# Machine-learning estimates

[ML-r2SCAN+rVV10] InBi (001) [P4/nmm] on a Cu3VS4 (110) [P-43m] substrate (remark: this method failed a lab check): work of separation = 0.54 J m-2
[ML-DFT (PBEsol)] Y2La3 (space group P4/mbm): shear modulus = 17.1 GPa